These calculated values have been blurred a little, so none is exact.

The approximate HSE06 functional places the impurity energy at the interface relative to the Ge interior for GaAs on Ge(110) with B incorporated on Ge sites at the interface (1.46×10¹⁴ cm⁻²) at about 0.10 eV.
Here the impurity energy at the interface relative to the Si interior for thallium substituted for germanium or silicon at the interface of Si0.75Ge0.25 grown on Si(001) (1.69×10¹⁴ cm⁻²) (remark: the alloy is an ordered stand-in) is given by approximate r2SCAN as about -0.13 eV.
Going by approximate r2SCAN, the interface segregation energy with respect to a bulk-like site in GaSb for nitrogen substituted for antimony at the interface of InAs grown on GaSb(001) (0.66×10¹⁴ cm⁻²) should be about -0.37 eV.
The approximate r2SCAN value of the interface segregation energy with respect to a bulk-like site in In0.5Al0.5As for the fluorine interstitial at the interface between In0.5Al0.5As and the In0.5Ga0.5As(001) substrate (0.72×10¹⁴ cm⁻²) is 0.0 eV.
Going by approximate r2SCAN, the interface segregation energy with respect to a bulk-like site in GaAs for sulfur substituted for arsenic at the interface of Al0.5Ga0.5As grown on GaAs(001) (0.78×10¹⁴ cm⁻²) should be about -0.15 eV.
If approximate HSE06 is used for a substitutional Bi impurity (Ge or Si site) at the Ge-on-Si(001) interface (1.69×10¹⁴ cm⁻²), the resulting impurity energy at the interface relative to the Ge interior is about -0.12 eV.
Using approximate r2SCAN, we find that the interface segregation energy with respect to a bulk-like site in Si0.75Ge0.25 for the Si-on-Si0.75Ge0.25(001) heterojunction with Be incorporated on an interfacial Ge or Si lattice site (1.66×10¹⁴ cm⁻²) (remark: the alloy is an ordered stand-in) is 0.1 eV.
Approximate r2SCAN predicts the interface segregation energy with respect to a bulk-like site in GaAs for nitrogen substituted for arsenic at the interface of Al0.25Ga0.75As grown on GaAs(001) (1.56×10¹⁴ cm⁻²) to be -0.38 eV.
The table lists the approximate r2SCAN impurity energy at the interface relative to the Si interior for interstitial Li at the Si0.75Ge0.25/Si(001) interface (0.84×10¹⁴ cm⁻²) (remark: the alloy is an ordered stand-in) as about -0.1 eV.
For Be in place of Ge or Si at the interface of Si0.75Ge0.25 on Si(001) (0.84×10¹⁴ per cm²) (remark: the alloy is an ordered stand-in), the interface segregation energy with respect to a bulk-like site in Si0.75Ge0.25 at the approximate r2SCAN level of theory is 0.1 eV.
For the impurity energy at the interface relative to the Si interior for S in place of Ge or Si at the interface of Si0.5Ge0.5 on Si(001) (1.69×10¹⁴ per cm²) (remark: the alloy is an ordered stand-in), the approximate r2SCAN value is -0.09 eV.
For interstitial Li at the Si0.5Ge0.5/Si(001) interface (1.69×10¹⁴ cm⁻²) (remark: the alloy is an ordered stand-in), approximate r2SCAN gives the impurity energy at the interface relative to the Si interior as -0.02 eV.
Approximate r2SCAN puts the interface segregation energy with respect to a bulk-like site in GaAs for N in place of As or P at the interface of In0.5Ga0.5P on GaAs(001) (1.56×10¹⁴ per cm²) at about -0.24 eV.
Approximate r2SCAN | a substitutional Sb impurity (Ge or Si site) at the Ge-on-Si(001) interface (0.84×10¹⁴ cm⁻²) | impurity energy at the interface relative to the Ge interior | about -0.10 eV
Evaluating the impurity energy at the interface relative to the Si interior for the Si-on-Si0.75Ge0.25(001) heterojunction with Sn incorporated on an interfacial Ge or Si lattice site (0.41×10¹⁴ cm⁻²) (remark: the alloy is an ordered stand-in) with approximate r2SCAN gives about -0.1 eV.
Our approximate HSE06 estimate of the interface segregation energy with respect to a bulk-like site in AlAs for Al- or Ga-site Cd at the AlAs-on-GaAs(001) interface (1.56×10¹⁴ cm⁻²) is about -0.08 eV.
The approximate HSE06 prediction for the interface segregation energy with respect to a bulk-like site in Al0.5Ga0.5As of oxygen substituted for arsenic at the interface of Al0.5Ga0.5As grown on GaAs(001) (1.56×10¹⁴ cm⁻²) is about 0.01 eV.
Applied to the copper interstitial at the interface between In0.5Al0.5As and the InP(001) substrate (0.72×10¹⁴ cm⁻²), approximate r2SCAN gives the interface segregation energy with respect to a bulk-like site in InP as -0.04 eV.
